# Predictions of a model fitted to DFT (not simulated directly)

## Be₄Pd₂Se₅O(116) surface in P4̄m2, tetragonal
ML-r²SCAN results
ionization energy: 5.7 eV

## SrSnO₃/KTaO₃ interface on a (001) BaSnO₃ substrate
an ML model of a dielectric-dependent hybrid + spin-orbit coupling results
remark: this method failed a lab check
conduction band offset of KTaO₃ with respect to SrSnO₃: 0.1 eV

## Mg in Fm-3m, dilute Hf solute
ML-r²SCAN results
heat of solution with respect to the pure elemental solute: 0.8 eV

## CuGa₅Se₄S₄ in P4̄2m, tetragonal
ML-r²SCAN+rVV10 results
CBM effective mass: 0.21 mₑ

## P-3m1 MgI2(0001) on P42/mnm SnO2(100)
ML-r²SCAN+rVV10 results
remark: this method failed a lab check
work of interfacial separation: 0.2 J m-2

## Al₅₄Sr₃₆H₁₀ glass (density 1.849 g/cm³)
ML-r²SCAN+rVV10 results
remark: a learned potential made the glass
Young's modulus: 39 GPa

## Y₂HfNb₂VSb₄(001) surface in Pmm2, orthorhombic
an ML model of the study of adsorption in HSE06 (starting from r²SCAN's structures) results
HSE06 adsorption energy of H: -0.5 eV

## Sr₃Al₂ZrO₈ in P3̄m1, trigonal
ML-HSE results
electronic dielectric constant: 3.3

## TbRh2Al in P63/mmc, neutral Rh vacancy, Rh-rich
ML-r²SCAN results
defect formation energy: 1.9 eV

## Pm-3m MgAg(110) on Aem2 Bi2TeO5(100)
ML-r²SCAN+rVV10 with HSE06 band edges results
remark: this method failed a lab check
Schottky barrier height for electrons: 0.2 eV

## SrAl₂Te₄(023) surface in Cccm, orthorhombic, from the bulk band edges
ML-r²SCAN results
ionization energy: 5.6 eV

## Li₆Ca₃Cu₄Pb₅O₁₆ in P1̄, triclinic
ML-r²SCAN results
CBM effective mass: 1.5 mₑ

## AgNbN2 in I-42d, (101) surface
ML-r²SCAN results
surface energy per unit area: 1.6 J m-2

## HgSnS in P4/nmm, (100) surface
ML-r²SCAN results
ΔE_ads(NH₃) at the r²SCAN level: -0.4 eV

## amorphous Co68P16Zr16
ML-r²SCAN results
remark: a learned potential made the glass
formation energy per atom: -0.3 eV atom⁻¹

## Li3Al2 in R-3m
ML-r²SCAN results
bare plasma frequency ωpl: 5.4 eV

## Sc₁₂TiIn₃ in P4/mmm, tetragonal
ML-r²SCAN results
room-temperature resistivity: 100 uOhm cm

## Rb3Sn2I2BrCl4 in P-1
ML-r²SCAN+rVV10 results
CBM effective mass: 0.5 mₑ

## PbSn₀.₅Ti₀.₅O₃/Sr₀.₅Pb₀.₅TiO₃ interface on a (001) LaGaO₃ substrate
an ML model of a dielectric-dependent hybrid + spin-orbit coupling results
remark: this method failed a lab check
valence band offset of PbSn₀.₅Ti₀.₅O₃ with respect to Sr₀.₅Pb₀.₅TiO₃: -0.3 eV

## Ca₂AlNbO₆(310) surface in I4/m, tetragonal
ML-r²SCAN results
surface energy per unit area: 1.5 J m-2

## Fm3̄m Pb(110)/Cmc2₁ Bi₂GeO₅(100) Schottky contact
ML-r²SCAN+rVV10 with HSE06 band edges results
remark: this method failed a lab check
Schottky barrier height for electrons: 0.4 eV

## crystalline Zr₃HfC₄/a-SiO₂ interface
ML-r²SCAN results
remark: a learned potential made the glass
work per unit area to separate the interface without relaxation: 1.1 J m-2

## P6₃/mmc Ti₃AlC₂(0001)/Fm3̄m CeO₂(111) Schottky contact
ML-r²SCAN+rVV10 with HSE06 band edges results
remark: this method failed a lab check
Schottky barrier height for electrons: 0.8 eV

## IrGa on InGaP2(001)
ML-r²SCAN results
interface energy per unit area: 0.6 J m-2